Estimated by a model fitted to DFT

Formula	Space group	Case	Functional	Migration barrier [eV]
Si3N4	P63/m	C migration by the interstitial mechanism, β-phase, charge 0	ML-r²SCAN	1.1
rhombohedral TaLiO3	R3c	Fe_i migration, q=0	estimated r²SCAN	0.85
GaAs	F-43m	S migration by the vacancy mechanism, zinc-blende, on As's site, paired with a vacancy of As, charge 0	ML-predicted r²SCAN	2.58
WC-type TaN	P-6m2	vacancy-mediated Si diffusion on the N sublattice	estimated r²SCAN	5.37
SiO2	P3221	I migration by the interstitial mechanism, α-quartz, charge -1	estimated HSE	0.4
C	Fd-3m	Zn migration by the interstitial mechanism, diamond-cubic, charge +1	ML-predicted HSE	0.78
bulk 2H-WS2	P6_3/mmc	Si_i migration, q=+2	ML-predicted HSE	1.28
wurtzite ZnO	P6_3mc	Co_i migration, q=+3	ML-estimated r²SCAN	1.35
Si	Fd-3m	Ti migration by the interstitial mechanism, diamond-cubic, charge +2	ML-predicted r²SCAN	1.55
rutile TiO2	P4_2/mnm	vacancy-mediated Fe diffusion on the Ti sublattice, q=-4	ML-estimated r²SCAN	1.84
corundum Al2O3	R-3c	P_i migration, q=+1	ML-estimated r²SCAN	2.12
GaP	F-43m	S migration by the interstitial mechanism, zinc-blende, charge -2	ML-estimated r²SCAN	1.14
GeO2	P3121	P migration by the interstitial mechanism, α-quartz, charge +1	estimated r²SCAN	1.39
bixbyite Sc2O3	Ia-3	vacancy-mediated C diffusion on the Sc sublattice, q=-2	estimated HSE	2.83
garnet Al5Y3O12	Ia-3d	S_i migration, q=+2	ML-predicted r²SCAN	0.94
3C-SiC	F-43m	Mo_i migration, q=+2	ML-HSE	2.64
CdTe	F-43m	Ca migration by the vacancy mechanism, zinc-blende, on Cd's site, paired with a vacancy of Cd, charge -2	ML-estimated r²SCAN	1.25
rhombohedral AlLaO3	R-3c	Mn_i migration, q=+2	ML-r²SCAN	1.67
tetragonal ZrO2	P4_2/nmc	vacancy-mediated Mg diffusion on the Zr sublattice, q=-6	ML-predicted r²SCAN	2.63
wurtzite GaN	P6_3mc	Cr_i migration, q=+2	ML-predicted HSE	1.41
Ga2O3	C2/m	Ba migration by the interstitial mechanism, β-phase, charge +2	surrogate r²SCAN	1.07
ordered zinc-blende Si0.5Ge0.5	F-43m	Co_i migration, q=+1	ML-HSE	0.66
zinc-blende ZnS	F-43m	Al_i migration, q=+1	surrogate r²SCAN	1.04
La2O3	P-3m1	Te migration by the interstitial mechanism, hexagonal, charge +2	estimated HSE	1.13
wurtzite BeO	P6_3mc	Ru_i migration, q=+1	surrogate r²SCAN	1.57
MoS2	P63/mmc	vanadium migration by the interstitial mechanism, bulk 2H, charge +2	surrogate HSE	1.41
bixbyite In2O3	Ia-3	Mo_i migration, q=+2	surrogate r²SCAN	1.43
rutile SnO2	P4_2/mnm	interstitial vanadium diffusion, q=+2	ML-r²SCAN	1
CoSi2	Fm-3m	Ni migration by the vacancy mechanism, fluorite-type, on Si's site, paired with a vacancy of Si	surrogate r²SCAN	1.74
cuprite Cu2O	Pn-3m	S_i migration, q=+2	ML-estimated r²SCAN	0.72
zinc-blende ZnSe	F-43m	Ru_i migration, q=+1	ML-r²SCAN	0.67
zinc-blende BAs	F-43m	Sb_i migration, q=-1	ML-estimated HSE	1.68